Surrogate-model predictions

## P6422 TaSi2(10-10) on P6/mmm AlB2(10-11)
ML-r2SCAN+rVV10 results
work of separation: 3.04 J/m²

## tetragonal MoO2(100)/cubic LiBr(100) interface
ML-r2SCAN+rVV10 results
remark: this method failed a lab check: work of separation
work of separation: 0.19 J/m²

## L12 ThRh3(110)/AlB2-type YSi2(10-10) interface
ML-r2SCAN+rVV10 results
work of separation: 4.56 J/m²

## tetragonal Mo5Si3(100)/orthorhombic CaBr2(010) interface
ML-r2SCAN+rVV10 results
remark: this method failed a lab check: work of separation
work of separation: 0.76 J/m²

## rock-salt InTe(111)/cubic CoSi(110) interface
ML-r2SCAN+rVV10 results
work of separation: 1.36 J/m²

## hexagonal Pm(0001)/rutile RuO2(110) interface
ML-r2SCAN+rVV10 results
work of separation: 4.78 J/m²

## trigonal Sb2Te(0001)/rhombohedral ZnTiO3(0001) interface
ML-r2SCAN+rVV10 results
remark: this method failed a lab check: work of separation
work of separation: 0.41 J/m²

## trigonal Ta2C(10-10)/layered LiNbO2(0001) interface
ML-r2SCAN+rVV10 results
remark: this method failed a lab check: work of separation
work of separation: 1.5 J/m²

## Pnma Pt2Ge3(100) on R-3m KBiS2(11-20)
ML-r2SCAN+rVV10 results
remark: this method failed a lab check: work of separation
work of separation: 1.16 J/m²

## rhombohedral Ti8C5(0001)/orthorhombic ZnGeN2(100) interface
ML-r2SCAN+rVV10 results
remark: this method failed a lab check: work of separation
work of separation: 4.28 J/m²

## hexagonal LiO(10-10)/rock-salt TbN(100) interface
ML-r2SCAN+rVV10 results
work of separation: 2.15 J/m²

## I4/mcm Ta2B(101) on I-42d CuBSe2(110)
ML-r2SCAN+rVV10 results
remark: this method failed a lab check: work of separation
work of separation: 2.44 J/m²